Predictions of a model fitted to DFT for known or invented materials.

Zn3Cu4Bi5P3O23 (P21/c), at 300 K / ML-r2SCAN+U / κ_lat without phonon-isotope scattering: 1.14 W/(m·K)
natrotantite (Na₂Ta₄O₁₁), at 300 K / ML-r2SCAN / κ_lat without phonon-isotope scattering: 1.98 W/(m·K)
BaAuGaSe₃ (P4cc), at 300 K / ML-r2SCAN+rVV10 / κ_lat without phonon-isotope scattering: 0.62 W/(m·K)
Y₃Nb₂Bi₃O₁₄ (C222₁), at 300 K / ML-r2SCAN / κ_lat without phonon-isotope scattering: 1.36 W/(m·K)